A fitted model's guesses for known or invented materials (not simulated directly):

[ML-r2SCAN meta-GGA] TiAs₁₂O₂₀ (110) surface (I23), from the bulk band edges: IP = 6.33 eV
[ML-r2SCAN meta-GGA] sodium cyanide (010) surface (Pmmn), from the bulk band edges: IP = 7.16 eV
[ML-r2SCAN+rVV10] Cu₂MnTe₂ (101) surface (P2/c), from the bulk band edges: IP = 4.64 eV
[ML-r2SCAN meta-GGA] CsTl₂TbV₂O₈ (21-30) surface (P-3m1), from the bulk band edges (remark: 4f levels left out): IP = 6.48 eV
[ML-HSE06 hybrid DFT] TaV2O6 (P42/mnm), (101) surface, from the bulk band edges: IP = 6.29 eV
[ML-HSE06 hybrid DFT] SrH2P2O7 (C2/c), (110) surface, from the bulk band edges: IP = 8.74 eV
[ML-HSE06 hybrid DFT] CaSb₂O₄ (110) surface (Pbcm), from the bulk band edges: IP = 6.20 eV
[ML-HSE06 hybrid DFT] K6TiPo2F18 (P2/m), (10-1) surface, from the bulk band edges: IP = 7.70 eV
[ML-r2SCAN meta-GGA] Hf₃As₂Se₉ (10-10) surface (P31m), from the bulk band edges: IP = 5.49 eV
[ML-HSE06 hybrid DFT] Tl₂PbUSe₄ (100) surface (P2/m), from the bulk band edges: IP = 4.40 eV
[ML-r2SCAN+rVV10] MgLaAgSe3 (Cmcm), (110) surface, from the bulk band edges: IP = 5.46 eV
[ML-r2SCAN meta-GGA] zinc gallium selenide (111) surface (Fd-3m), from the bulk band edges: IP = 6.09 eV
[ML-HSE06 hybrid DFT] C14H16CuN6S2 (Cmc21), (010) surface, from the bulk band edges: IP = 6.39 eV
[ML-HSE06 hybrid DFT] HfTi₂O₅ (20-1) surface (C2/c), from the bulk band edges: IP = 4.99 eV
[ML-r2SCAN meta-GGA] Tl2YNpO6 (Fm-3m), (331) surface, from the bulk band edges: IP = 5.45 eV
[ML-HSE06 hybrid DFT] ordered Sr₀.₅Ca₁.₅Si (10-4) surface (P2₁/m), from the bulk band edges: IP = 2.77 eV